Estimates for ideal, clean interfaces

When La(111) [Fm-3m] on a ThSiO4(100) [I41/amd] substrate is calculated with ML-estimated r2SCAN+rVV10 (remark: this method failed a lab check: work of separation), the ideal work of separation is 1.47 J m-2.
When PtSi(101) [Pnma] on an YAg(110) [Pm-3m] substrate is calculated with ML-estimated r2SCAN+rVV10, the ideal work of separation is 2.85 J m-2.
When Ni3Si(100) [Pm-3m] on a Ba2ZrO4(001) [I4/mmm] substrate is calculated with ML-estimated r2SCAN+rVV10 (remark: this method failed a lab check: work of separation), the ideal work of separation is 1.28 J m-2.
When TaB(111) [Cmcm] on a SrSn(010) [Cmcm] substrate is calculated with ML-estimated r2SCAN+rVV10, the ideal work of separation is 1.45 J m-2.
We ran ML-estimated r2SCAN+rVV10 on P4/mmm Sr2Nb5O9(001) on Fm-3m SrO(100) (remark: this method failed a lab check: work of separation) and found that its ideal work of separation is 1.05 J m-2.
When ScAlN2(010) [Pmc21] [wurtzite (10-10)] on an YOF(0001) [R-3m] substrate is calculated with ML-estimated r2SCAN+rVV10, the ideal work of separation is 1.04 J m-2.
We ran ML-estimated r2SCAN+rVV10 on Mg(10-10) [P63/mmc] on a Ho(0001) [P63/mmc] substrate and found that its ideal work of separation is 1.92 J m-2.
When Fm-3m TbAs(100) on Cmce KO(010) is calculated with ML-estimated r2SCAN+rVV10 (remark: this method failed a lab check: work of separation), the ideal work of separation is 0.73 J m-2.